compound  space group  theory  remark  result
Fr2Zr3O6(O2)  No. 2  ML-r2SCAN0  -  total (electronic + ionic) dielectric constant 10.8
TiRh3/InAlP2(110) interface  -  ML-r2SCAN with HSE06 band edges  this method failed a lab check  electron injection barrier 1.08 eV
Cmce KO(110) on I41/amd YVO4(100)  -  ML-r2SCAN+rVV10 with HSE06 band edges  -  valence band offset (film relative to the substrate) 2.46 eV
Na2CdPd2S6  No. 12  ML-DFT (r2SCAN)  -  average electron effective mass 0.88 m_e